Approximate values: calculated results with some random noise added.

In the case of Se in a void of the film (site 1, with 1 Ti and 7 Si as neighbours) at a contact of amorphous Ti0.50Si0.50 on Si, wide sample 6, the shift of the electron barrier from approximate HSE06 with spin–orbit coupling is about 0.0 eV.
Approximate r2SCAN (Ansatz, on VASP's structure, k points: 4) puts the shift of the electron barrier for the As-doped a-Ti0.50Si0.50/Si contact (sample 15, dopant on Si site 4 in plane 3, with 4 Si neighbors) at -0.48 eV.
The approximate r2SCAN (Ansatz, on VASP's structure) prediction for the shift of the electron barrier of the In-doped a-Ti0.33Si0.67/Si contact (sample 4, dopant on Si site 2 in plane 2, with 4 Si neighbors) is 0.4 eV.
Approximate r2SCAN (Ansatz, on VASP's structure) predicts the shift of the electron barrier for As_Ge at the a-Ti0.50(Si,Ge)0.50/Si0.5Ge0.5 contact (plane 5, site 3, 3 Ge + 1 Si neighbours, sample 9) to be -0.67 eV.
With approximate r2SCAN (VASP, relaxed, k points: 4), the shift of the electron barrier for P for Ge in plane 3 (site 4, with 2 Ge and 2 Si as neighbours) at a contact of amorphous Ti0.50(Si,Ge)0.50 on Si0.5Ge0.5, sample 1 is about -0.48 eV.
Checked the approximate r2SCAN (VASP, relaxed) shift of the electron barrier for the B-doped a-Ti0.50Si0.50/Si contact (sample 20, dopant on Si site 2 in plane 5, with 4 Si neighbors) and got 1.31 eV.
The table lists the approximate r2SCAN (VASP, unrelaxed) shift of the electron barrier for P_Ge at the a-Ti0.50(Si,Ge)0.50/Si0.5Ge0.5 contact (plane 5, site 3, 2 Ge + 2 Si neighbours, sample 22) as about -0.80 eV.
For the shift of the electron barrier of B in a void on the film side of the a-Hf0.50Si0.50/Si interface (sample 3, site 2, coordinated by 3 Hf and 5 Si), approximate HSE06 (VASP, unrelaxed, k points: 4, spin orbit: False) yields 0.1 eV.
Approximate HSE06 with spin–orbit coupling shift of the electron barrier for substitutional S on Si site 3 (2 Ge and 2 Si neighbours) in plane 4 of the a-Ti0.50(Si,Ge)0.50/Si0.5Ge0.5 contact (wide sample 6): about -0.51 eV.
The table lists the approximate r2SCAN (VASP, relaxed) shift of the electron barrier for sample 6 of silicon contacted by amorphous Ti0.50Si0.50 with the Si atom at site 2 of plane 1 (adjacent to 2 Ti and 3 Si) replaced by S as -0.1 eV.
The short answer is that the approximate r2SCAN (VASP, relaxed, k points: 4) shift of the electron barrier for the B-doped a-Ti0.50Si0.50/Si contact (sample 10, dopant on Si site 2 in plane 3, with 4 Si neighbors) is 0.47 eV.
With the approximate HSE06 (VASP, unrelaxed) functional, the shift of the electron barrier for P_Si at the a-Ti0.50Si0.50/Si contact (plane 3, site 1, 4 Si neighbours, wide sample 1) works out to -0.2 eV.
Applied to the Sn-doped a-Ti0.50Si0.50/Si contact (sample 3, dopant on Si site 1 in plane 3, with 4 Si neighbors), approximate HSE06 with spin–orbit coupling gives the shift of the electron barrier as -0.19 eV.
The short answer is that the approximate HSE06 with spin–orbit coupling shift of the electron barrier for sample 4 of the junction between Si0.5Ge0.5 and amorphous Ti0.50(Si,Ge)0.50 with In in place of Ge (atomic layer 1, site 2, first coordination shell: 2 Ti, 2 Ge, 2 Si) is about 0.19 eV.
In approximate HSE06 with spin–orbit coupling, the shift of the electron barrier associated with Sb in a void on the film side of the a-Ti0.50Si0.50/Si interface (sample 1, site 2, coordinated by 3 Ti and 6 Si) is 0.12 eV.
If approximate r2SCAN (VASP, relaxed) is used for the Ga impurity occupying the Si site with 1 Ti, 1 Ge and 3 Si neighbours at the interface between Si0.5Ge0.5 and amorphous Ti0.50(Si,Ge)0.50 (plane 1, site 2, wide sample 9), the resulting shift of the electron barrier is 0.0 eV.
The approximate HSE06 with spin–orbit coupling data give the shift of the electron barrier for sample 17 of silicon contacted by amorphous Ti0.50Si0.50 with the Si atom at site 3 of plane 2 (adjacent to 1 Ti and 4 Si) replaced by Sb as about -0.14 eV.
